ML estimates for materials that may not exist (not first-principles results)

formula, space group, functional, result
monoclinic Ag2RuO2F4, C2/m, ML-r²SCAN+rVV10, mean electron mass 4 electron masses
Be dissolved in Co (hcp) at 750 K, -, ML-DFT-r2SCAN, free energy of segregation to grain boundaries -0.3 eV
cubic MnCd7Ni9Hg3Rh2, Im-3, ML-DFT-r2SCAN, shear modulus 41 GPa
amorphous Si53Y29La18 oxynitride with 22% N, -, an ML model of a learned potential, density 4.2 g/cm³